Crystal; Symmetry; Case; Theory; Remark; Result
SrGe2S2; P-3m1; (0001) surface; ML-r2SCAN+rVV10; -; vacuum work function 5.19 eV
MgGeSbP; I212121; -; ML-DFT-r2SCAN; -; bulk modulus 54 GPa
Ti5VC6; C2/m; (10-1) surface; ML-DFT-r2SCAN; -; vacuum work function 4.25 eV
MnW/a-Al2O3 interface; -; -; ML-DFT-r2SCAN; a learned potential made the glass; unrelaxed W_sep 2.53 J/m2
Y2Ru2O7; Fd-3m; neutral O vacancy, O-rich; ML-DFT-PBEsol; -; defect formation energy 3.94 eV
Ge3N4; Fd-3m; C on N's site; ML-DFT-HSE06; further charges may be stable; (0/-) CTL above the VBM 1.21 eV
Li3Y3Cu7SbAs8; P-1; -; ML-DFT-HSE06; -; estimated energy gap 0.04 eV
TiV3O8; Cm; -; ML-r2SCAN+U and HSE06; -; high-frequency relative permittivity 5.45
LuB2/diamond(001) interface; -; -; ML-r2SCAN with HSE06 band edges; this method failed a lab check; electron barrier height 4.22 eV
Cd0.1875Mg0.8125S0.5Te0.5–ZnSe heterointerface on a (110) GaAs substrate; -; -; ML-HSE06 + SOC; this method failed a lab check; conduction band step from Cd0.1875Mg0.8125S0.5Te0.5 to ZnSe -0.13 eV
KTi(HPO4)(PO4); Pc; -; ML-r2SCAN+U and HSE06; -; static dielectric constant 10.3
PtPd2Ni2Ge5; I4/mmm; (321) surface; ML-DFT-r2SCAN; -; surface energy per unit area 1.11 J/m2
YGeO3; R-3; -; ML-r2SCAN+D4; -; static dielectric constant 13.1
CoSi2 on AlGaSb2(001); -; -; ML-DFT-r2SCAN; -; interfacial energy γ 1.35 J/m2
C18H20CuN6O14; P-1; -; ML-r2SCAN+rVV10; -; formation energy -0.43 eV per atom
amorphous W61Pb39 oxide; -; -; ML-r2SCAN+rVV10; a learned potential made the glass; density ρ 7.14 g/cm^3